Surrogate-model predictions

Task: estimate the ML-estimated r2SCAN+rVV10 result for Pm-3m YZn(110) on P-3m1 La2O3(01-11) (remark: this method failed a lab check: work of separation).
Answer: ideal work of separation 1.22 J/m^2

Q: What does ML-estimated r2SCAN+rVV10 give for I-42d CuInSe2(110) on Pnma LaLuO3(001)?
A: The ideal work of separation is 1.21 J/m^2.

Task: estimate the ML-estimated r2SCAN+rVV10 result for cubic LiTl(110) deposited on cubic SrTiO₃(110) (remark: this method failed a lab check: work of separation).
Answer: ideal work of separation 1.04 J/m^2

Q: What does ML-estimated r2SCAN+rVV10 give for cubic PtSn₂(111) deposited on tetragonal Sm₂O₂Te(103) (remark: this method failed a lab check: work of separation)?
A: The ideal work of separation is 0.71 J/m^2.

Q: What does ML-estimated r2SCAN+rVV10 give for cubic TaC(100) deposited on hexagonal Re(0001)?
A: The ideal work of separation is 3.64 J/m^2.

Q: What does ML-estimated r2SCAN+rVV10 give for trigonal TiTe₂(0001) deposited on monoclinic AlNbO₄(201̄) (remark: this method failed a lab check: work of separation)?
A: The ideal work of separation is 0.22 J/m^2.

Task: estimate the ML-estimated r2SCAN+rVV10 result for hexagonal Cd(101̄0) deposited on tetragonal GeO₂(110) (remark: this method failed a lab check: work of separation).
Answer: ideal work of separation 0.94 J/m^2

Task: estimate the ML-estimated r2SCAN+rVV10 result for cubic TbZn(111) deposited on hexagonal Hf₃Al₃C₅(0001).
Answer: ideal work of separation 2.67 J/m^2

Q: What does ML-estimated r2SCAN+rVV10 give for monoclinic Ni₃Sn₄(201̄) deposited on hexagonal ZrB₂(101̄1)?
A: The ideal work of separation is 2.75 J/m^2.

Task: estimate the ML-estimated r2SCAN+rVV10 result for Fd-3m LaPt2(111) on R-3m PdCoO2(0001).
Answer: ideal work of separation 4.82 J/m^2

Q: What does ML-estimated r2SCAN+rVV10 give for F-43m GaP(110) on Pnna SnWO4(010)?
A: The ideal work of separation is 0.4 J/m^2.

Task: estimate the ML-estimated r2SCAN+rVV10 result for Fm-3m Al(110) on P-3m1 La2O2Se(0001) (remark: this method failed a lab check: work of separation).
Answer: ideal work of separation 1.04 J/m^2

Task: estimate the ML-estimated r2SCAN+rVV10 result for P63/mmc Ti(0001) on Pm-3m NdB6(111).
Answer: ideal work of separation 3.94 J/m^2

Q: What does ML-estimated r2SCAN+rVV10 give for orthorhombic Cu₃Al(100) deposited on cubic Cu(110)?
A: The ideal work of separation is 2.96 J/m^2.

Q: What does ML-estimated r2SCAN+rVV10 give for cubic Al(100) deposited on orthorhombic Pd₃S(001)?
A: The ideal work of separation is 3.36 J/m^2.

Task: estimate the ML-estimated r2SCAN+rVV10 result for tetragonal NbPd₃(112) deposited on cubic YbHg(110).
Answer: ideal work of separation 2.88 J/m^2

Q: What does ML-estimated r2SCAN+rVV10 give for hexagonal MoP(0001) deposited on hexagonal LaGa₂(0001)?
A: The ideal work of separation is 3.92 J/m^2.

Task: estimate the ML-estimated r2SCAN+rVV10 result for rhombohedral Ni₃S₂(213̄1) deposited on tetragonal TiAlN₂(001) [rock salt (100)].
Answer: ideal work of separation 1.72 J/m^2

Task: estimate the ML-estimated r2SCAN+rVV10 result for P63/mmc Tm(0001) on Pmmn Cu3Al(021).
Answer: ideal work of separation 3.2 J/m^2

Task: estimate the ML-estimated r2SCAN+rVV10 result for hexagonal Hf₂S(101̄2) deposited on tetragonal MoSi₂(001).
Answer: ideal work of separation 3.68 J/m^2

Task: estimate the ML-estimated r2SCAN+rVV10 result for Pm-3m ZrRu(100) on P4/mmm FePd(101).
Answer: ideal work of separation 3.86 J/m^2

Q: What does ML-estimated r2SCAN+rVV10 give for rhombohedral Pt₃Te₄(0001) deposited on orthorhombic ZrSi(001)?
A: The ideal work of separation is 1.35 J/m^2.

Q: What does ML-estimated r2SCAN+rVV10 give for tetragonal Ti₄O₅(100) deposited on tetragonal CdAs₂(100) (remark: this method failed a lab check: work of separation)?
A: The ideal work of separation is 1.44 J/m^2.

Q: What does ML-estimated r2SCAN+rVV10 give for P63/mcm Ta5N6(10-10) on P3121 GeO2(10-11) (remark: this method failed a lab check: work of separation)?
A: The ideal work of separation is 3.08 J/m^2.